crystal  symmetry  system  theory  remark  result
SrPdAl  P4/nmm  -  ML-DFT (r2SCAN)  -  shear modulus 15 GPa
glassy SbPS (atomic ratio Sb:P:S = 17:13:70)  -  -  an ML model of a learned potential  -  density 3.0 g/cm³
Cu4Rh5In  P-1  -  ML-DFT (r2SCAN)  -  predicted band gap 0.0 eV
Sr4Ga8Te8Se7S  Cccm  -  ML-r²SCAN+rVV10  -  shear modulus 18 GPa
monolayer MoSSe (Se side down) on ZrSiTe  -  -  ML-r²SCAN+rVV10 with HSE06 band edges  this method failed a lab check  electron barrier 1.3 eV
Ge2ZnP3  C2/m  -  ML-r²SCAN+D4  -  shear modulus 33 GPa
interface of In0.75Ga0.25As with MgSe on ZnSe0.25Te0.75(001)  -  -  ML-HSE06 with spin–orbit coupling  this method failed a lab check  hole barrier from the first layer into the second 1.8 eV
Pd3Cu  R-3m  (0001) surface  ML-RPBE  -  adsorption energy of H by RPBE -0.4 eV
Fd-3m YNi2 (111)/P-3m1 Nd2O2S (0001)  -  -  ML-r²SCAN+rVV10 with HSE06 band edges  this method failed a lab check; 4f levels left out  electron barrier 0.8 eV
(111) CoMn5S8 surface  F-43m  -  ML-RPBE  -  adsorption energy of CO by RPBE -0.6 eV
NiMo2O7  P21  -  ML-r²SCANh  -  static dielectric constant 7
C6H6AgNO3S  P21/c  -  ML-r²SCAN+rVV10  -  formation energy -0.3 eV per atom